All results below come from a machine-learned surrogate that estimates what the named method would give; none is a calculation or measurement. Some random noise has been added.

Based on ML-predicted HSE, the association energy (neutral pair from neutral constituents, positive means attraction) for Br on Ge's site next to Sb on Ge's site in diamond-cubic Ge (Fd-3m) is estimated at about 1.4 eV.
For a cluster of four Bi substituted next to a vacancy in diamond cubic Si after capturing an extra oxygen atom between lattice sites, the ML-predicted HSE trapping energy (energy released when the neutral cluster binds one more neutral interstitial) is about 0.90 eV.
The ML-predicted HSE number for the association energy (neutral defects, positive means attraction) of the Se$_{\mathrm{Ge}}$–Ta$_{\mathrm{Ge}}$ pair in zincblende Si$_{0.5}$Ge$_{0.5}$ (an ordered alloy) is about 0.61 eV.
For a nearest-neighbor Be(Ge)–Li(Ge) pair in zincblende SiGe (F-43m, alloy in an ordered configuration), the binding energy of the complex (positive means attraction) for neutral pair from neutral constituents expected from ML-predicted HSE is about 0.65 eV.
The table lists the ML-predicted HSE binding energy E_b (energy released on pairing) for neutral pair from neutral constituents for a lithium–antimony defect pair (Li_Si–Sb_Si) in zinc-blende SiGe (ordered alloy structure) as 1.6 eV.
